Approximate values from a learned model for materials that may not exist (not simulated directly):

With ML-r2SCAN, we obtain for Sr2Mg6IrPd (space group No. 225) an enthalpy of formation of -0.29 eV/atom.